A fitted model's guesses for known or invented materials (not calculations):

Calculations on amorphous 64SiO2·24SrO·12MgO with ML-hybrid DFT (HSE06) (remark: a learned potential made the glass) yield a predicted bandgap with tail states of 5.44 eV.

With ML-DFT (r2SCAN), we obtain for amorphous Sr0.5Si0.5O0.965N0.357 (remark: a learned potential made the glass) a predicted bandgap with tail states of 2.99 eV.

With ML-DFT (r2SCAN), we obtain for amorphous S86Y14 oxide (remark: a learned potential made the glass) a predicted bandgap with tail states of 4.26 eV.

Calculations on amorphous Si37As14Se49 with ML-r2SCAN+D3 (remark: a learned potential made the glass) yield a predicted band gap excluding tail states of 2.03 eV.

With ML-r2SCAN+D3, we obtain for amorphous Si49S51 (remark: a learned potential made the glass) a predicted band gap excluding tail states of 2.14 eV.

With ML-hybrid DFT (HSE06), we obtain for amorphous As16Ga4Te80 (remark: a learned potential made the glass) a predicted band gap excluding tail states of 1.19 eV.

Calculations on amorphous Ga7Ge9Se45S39 with ML-r2SCAN+D3 (remark: a learned potential made the glass) yield a predicted band gap excluding tail states of 1.67 eV.

Calculations on amorphous 39.4La2O3·54SiO2·6.6Al2O3 with ML-DFT (r2SCAN) (remark: a learned potential made the glass) yield a predicted bandgap with tail states of 4.46 eV.

With ML-DFT (r2SCAN), we obtain for amorphous 70.3SiO2·9.9Al2O3·19.8MgO (remark: a learned potential made the glass) a predicted bandgap with tail states of 4.51 eV.

Calculations on amorphous 62.1SiO2·25.5La2O3·12.4Al2O3 with ML-hybrid DFT (HSE06) (remark: a learned potential made the glass) yield a predicted bandgap with tail states of 5.70 eV.

Calculations on amorphous 60.2SiO2·37.8TiO2·2Sc2O3 with ML-DFT (r2SCAN) (remark: a learned potential made the glass) yield a predicted bandgap with tail states of 3.30 eV.

Calculations on amorphous Si63Sr37 oxynitride with 39% N with ML-DFT (r2SCAN) (remark: a learned potential made the glass) yield a predicted bandgap with tail states of 3.16 eV.

With ML-hybrid DFT (HSE06), we obtain for amorphous Si33Al27Y26Ta14 oxide (remark: a learned potential made the glass) a predicted bandgap with tail states of 5.34 eV.

With ML-r2SCAN+D3, we obtain for amorphous Ge25Se38S37 (remark: a learned potential made the glass) a predicted band gap excluding tail states of 2.06 eV.

Calculations on amorphous Ga10Ge26Sb13Te14Se37 with ML-r2SCAN+D3 (remark: a learned potential made the glass) yield a predicted band gap excluding tail states of 1.32 eV.

With ML-hybrid DFT (HSE06), we obtain for amorphous Si55Ti29Y16 oxide (remark: a learned potential made the glass) a predicted bandgap with tail states of 4.61 eV.

With ML-DFT (r2SCAN), we obtain for amorphous Si70Al19Sc11 oxynitride with 9% N (remark: a learned potential made the glass) a predicted bandgap with tail states of 3.74 eV.

With ML-r2SCAN+D3, we obtain for amorphous Ge25Sb18S57 (remark: a learned potential made the glass) a predicted band gap excluding tail states of 1.86 eV.

With ML-r2SCAN+D3, we obtain for amorphous As68Sb8Se24 (remark: a learned potential made the glass) a predicted band gap excluding tail states of 1.32 eV.

Calculations on amorphous 85.7SiO2·14.3Al2O3 with ML-hybrid DFT (HSE06) (remark: a learned potential made the glass) yield a predicted bandgap with tail states of 6.03 eV.

With ML-r2SCAN+D3, we obtain for amorphous Ge84Si16 (remark: a learned potential made the glass) a predicted band gap excluding tail states of 1.42 eV.

Calculations on amorphous Ge30As15Se55 with ML-r2SCAN+D3 (remark: a learned potential made the glass) yield a predicted band gap excluding tail states of 1.56 eV.

With ML-hybrid DFT (HSE06), we obtain for amorphous 57SiO2·31.3TiO2·11.7Ta2O5 (remark: a learned potential made the glass) a predicted bandgap with tail states of 4.66 eV.

Calculations on amorphous As23Sb14Se63 with ML-hybrid DFT (HSE06) (remark: a learned potential made the glass) yield a predicted band gap excluding tail states of 1.98 eV.

With ML-DFT (r2SCAN), we obtain for amorphous 92.5GeO2·7.5Al2O3 (remark: a learned potential made the glass) a predicted bandgap with tail states of 3.69 eV.

Calculations on amorphous Si0.53Al0.36Ta0.11O1.711N0.109 with ML-hybrid DFT (HSE06) (remark: a learned potential made the glass) yield a predicted bandgap with tail states of 4.60 eV.

With ML-r2SCAN+D3, we obtain for amorphous Ge28Te23Se49 (remark: a learned potential made the glass) a predicted band gap excluding tail states of 1.35 eV.

With ML-DFT (r2SCAN), we obtain for amorphous As92Sc4Y4 oxide (remark: a learned potential made the glass) a predicted bandgap with tail states of 3.28 eV.

Calculations on amorphous Sn3Si12Te85 with ML-r2SCAN+D3 (remark: a learned potential made the glass) yield a predicted band gap excluding tail states of 0.96 eV.

Calculations on amorphous Ge23Si17Ga5Te44Se11 with ML-r2SCAN+D3 (remark: a learned potential made the glass) yield a predicted band gap excluding tail states of 1.23 eV.

With ML-DFT (r2SCAN), we obtain for amorphous 45.7La2O3·45SiO2·9.3Al2O3 (remark: a learned potential made the glass) a predicted bandgap with tail states of 4.36 eV.

With ML-hybrid DFT (HSE06), we obtain for amorphous Si28Se72 (remark: a learned potential made the glass) a predicted band gap excluding tail states of 2.88 eV.